Estimates from a network trained on simulations for materials that may not exist (not simulated directly):

Compound & Space group & System & Theory & Surface energy [J/m²] \\
\hline
MoMnZr & P$\bar{6}$m2 & (0001) surface & ML-r²SCAN & 2.41 \\
ScCdO$_3$ & Pnma & (011) surface & ML-r²SCAN & 0.95 \\
Sr3ZnTe4 & P-43m & (310) surface & ML-r2SCAN+rVV10 & 0.41 \\
Re$_2$ZnN$_4$ & P6$_3$/mmc & (10$\bar{1}$1) surface & ML-r²SCAN & 1.86 \\
NaTlS & Pnma & (110) surface & ML-r2SCAN+rVV10 & 0.37 \\
Ru$_2$Fe$_5$ & C2/c & (100) surface & ML-r²SCAN & 2.51 \\
La4N3 & R3m & (10-11) surface & ML-r²SCAN & 0.83 \\
In$_4$LaCa$_3$ & R$\bar{3}$m & (10$\bar{1}$4) surface & ML-r2SCAN+rVV10 & 0.90 \\
Ru$_7$Cr$_3$ & C2/m & (31$\bar{1}$) surface & ML-r²SCAN & 2.62 \\
SnZnCs$_2$S$_4$ & Fddd & (013) surface & ML-r2SCAN+rVV10 & 0.25 \\
Ti$_2$Ru$_2$C$_2$Bi & P$\bar{6}$m2 & (10$\bar{1}$1) surface & ML-r²SCAN & 1.18 \\
SnGa$_4$S$_7$ & Pc & (10$\bar{1}$) surface & ML-r²SCAN & 0.39 \\
MnIrCo2Y3 & I4mm & (100) surface & ML-r²SCAN & 1.40 \\
lanthanum tungsten nitride & Pna2$_1$ & (011) surface & ML-r²SCAN & 1.42 \\
Al$_6$PtBa & P4/mmm & (110) surface & ML-r²SCAN & 1.12 \\
Ir$_6$Ti$_2$B & Fm$\bar{3}$m & (211) surface & ML-r²SCAN & 2.96 \\